Crystal	Space group	Functional	Result
BaCaCdAs2	Cmc21	ML-r2SCAN+rVV10	hole mass 0.4 m_e
Y4Ga4O11	P1	ML-DFT (r2SCAN)	hole mass 1.2 m_e
RbNaY2O4	P-6m2	ML-DFT (r2SCAN)	hole mass 4 m_e
Rb4B9S9	P2221	ML-HSE06 with spin-orbit coupling where it matters, averaged at 300 K, over all directions	mean hole mass in HSE06 8 mₑ
KNaCu6S4	Cm	ML-r2SCAN+rVV10	hole mass 0.8 m_e
La3GdTiSi3O14	Fd-3m	ML-DFT (r2SCAN)	hole mass 2.4 m_e
CsY5S8	C2/m	ML-r2SCAN+rVV10	hole mass 1.5 m_e
La2ZrN2Se2	I4/mmm	ML-DFT (r2SCAN)	hole mass 0.4 m_e
K3Sc3TiS8	R-3m	ML-DFT (r2SCAN)	hole mass 0.6 m_e
C16H11ClN2O3	P-1	ML-r2SCAN+rVV10	hole mass 9 m_e
K3CdAl5Se10	P21/c	ML-DFT (r2SCAN)	hole mass 3 m_e
Al3O3N	R-3m	ML-DFT (r2SCAN)	hole mass 2.0 m_e
Dy2TiO5	P-1	ML-r2SCAN+U	hole mass 3.2 m_e
Sr2PuO2(OH)4	I4/mmm	ML-DFT (r2SCAN)	hole mass 8 m_e
TiS(TeS4)	C2/c	ML-DFT (r2SCAN)	hole mass 0.9 m_e
LuTa2SbO8	R3m	ML-DFT (r2SCAN)	hole mass 5 m_e